Estimated by a model fitted to DFT

Crystal; Theory; Remark; Interfacial work of separation [J/m2]
P63/mmc Pm(0001) on P4/mbm Mo3B2(100); ML-estimated r²SCAN+rVV10; -; 3.6
tetragonal Ba₂Nb₅O₉(001) with a cubic yttrium antimonide (100) overlayer; ML-estimated r²SCAN+rVV10; -; 1.3
P-6m2 MoP(10-10) on P63/mmc BaAgP(10-10); ML-estimated r²SCAN+rVV10; this method failed a lab check: work of separation; 1.1
monoclinic Co₂Al₉(001) with a cubic Ir₃Ge₇(100) overlayer; ML-estimated r²SCAN+rVV10; -; 2.6
cubic magnesium stannide (110) with an orthorhombic Nb₃B₄(101) overlayer; ML-estimated r²SCAN+rVV10; this method failed a lab check: work of separation; 2.3
face-centered cubic aluminum(110) with an orthorhombic iron monoboride (001) overlayer; ML-estimated r²SCAN+rVV10; -; 3
I4/mmm TiGa3(101) on R3m Sb2TeSe2(0001); ML-estimated r²SCAN+rVV10; this method failed a lab check: work of separation; 0.9
hexagonal niobium diselenide (0001) with a CaF2-type nickel disilicide (111) overlayer; ML-estimated r²SCAN+rVV10; -; 0.8
cubic rhodium silicide (110) with a hexagonal NbAu₂(11-20) overlayer; ML-estimated r²SCAN+rVV10; -; 3.4
tetragonal Rb₂CaH₄(001) with a cubic rubidium hydride (100) overlayer; ML-estimated r²SCAN+rVV10; -; 0.2
defect chalcopyrite zinc aluminum telluride (100) with a body-centered cubic niobium(110) overlayer; ML-estimated r²SCAN+rVV10; this method failed a lab check: work of separation; 1.7
cubic hafnium carbide (100) with a L12 NbRh₃(110) overlayer; ML-estimated r²SCAN+rVV10; -; 3.2